Estimated by a model fitted to DFT

P4/nmm BaHCl(101) on Pa-3 RuSe2(100)
functional: ML-predicted r2SCAN+rVV10
work of separation: 1.01 J/m2

TaN(10-11) (P-62m)/SrSn(010) interface
functional: ML-predicted r2SCAN+rVV10
work of separation: 1.41 J/m2

Ag$_3$PO$_4$(110)/CuAlTe$_2$(110) interface
functional: ML-predicted r2SCAN+rVV10
work of separation: 1.17 J/m2

LaCu$_2$(10-11)/BaCu$_2$Se$_2$(100) interface
functional: ML-predicted r2SCAN+rVV10
remark: this method failed a lab check: work of separation
work of separation: 2.54 J/m2

Nb$_3$B$_2$(100)/CaAg(001) interface
functional: ML-predicted r2SCAN+rVV10
work of separation: 2.14 J/m2

ZrRu(100)/NiSb$_2$(101) interface
functional: ML-predicted r2SCAN+rVV10
work of separation: 3.16 J/m2

Mg(0001)/MgPSe$_3$(0001) interface
functional: ML-predicted r2SCAN+rVV10
remark: this method failed a lab check: work of separation
work of separation: 0.28 J/m2

Rh(100)/SrAg$_5$(10-10) interface
functional: ML-predicted r2SCAN+rVV10
work of separation: 2.75 J/m2

ScGe(111)/Ru$_5$Si$_3$(010) interface
functional: ML-predicted r2SCAN+rVV10
work of separation: 3.06 J/m2

Yb(111)/ZrC(100) interface
functional: ML-predicted r2SCAN+rVV10
work of separation: 1.98 J/m2

ScB$_{12}$(111)/Mo(111) interface
functional: ML-predicted r2SCAN+rVV10
work of separation: 5.43 J/m2

AlSb(110)/RbTbSe$_2$(10-14) interface
functional: ML-predicted r2SCAN+rVV10
work of separation: 0.45 J/m2

Ta$_5$Si$_3$(211)/V(110) interface
functional: ML-predicted r2SCAN+rVV10
work of separation: 4.52 J/m2

TaAs$_2$(20-1)/HgCdO$_2$(11-1) interface
functional: ML-predicted r2SCAN+rVV10
remark: this method failed a lab check: work of separation
work of separation: 1.57 J/m2

Zn$_2$SnO$_4$(001) [spinel (100)]/LiF(100) interface
functional: ML-predicted r2SCAN+rVV10
work of separation: 0.67 J/m2

Ni$_3$Se$_2$(10-11)/Ag(100) interface
functional: ML-predicted r2SCAN+rVV10
work of separation: 1.34 J/m2

HoTl(100)/hexagonal GaN(10-10) interface
functional: ML-predicted r2SCAN+rVV10
remark: this method failed a lab check: work of separation
work of separation: 2.77 J/m2

TiN(100)/BaS$_3$(100) interface
functional: ML-predicted r2SCAN+rVV10
remark: this method failed a lab check: work of separation
work of separation: 0.65 J/m2

Pm-3m ErMg(110) on Pca21 HfO2(100)
functional: ML-predicted r2SCAN+rVV10
remark: this method failed a lab check: work of separation
work of separation: 2.01 J/m2

I4/mmm MoSi2(001) on C2/c Y2GeO5(110)
functional: ML-predicted r2SCAN+rVV10
remark: this method failed a lab check: work of separation
work of separation: 1.72 J/m2

LaCu$_2$(10-10)/HfGe$_2$(021) interface
functional: ML-predicted r2SCAN+rVV10
work of separation: 2.65 J/m2

Fm-3m NiSi2(110) on F-43m InAs(110)
functional: ML-predicted r2SCAN+rVV10
remark: this method failed a lab check: work of separation
work of separation: 0.95 J/m2

Rh(111)/TiC(110)
functional: ML-predicted r2SCAN+rVV10
remark: this method has passed no lab check, and failed one on pairs that react
work of separation: 5.11 J/m2

Co$_2$AlSi$_2$(0001)/AgCuS(100) interface
functional: ML-predicted r2SCAN+rVV10
remark: this method failed a lab check: work of separation
work of separation: 1.62 J/m2